# Approximate values from a learned model for materials that may not exist

[ML-r²SCAN] orthorhombic TiW3Ga (Cmcm): reflectivity (450 nm) = 53.0 %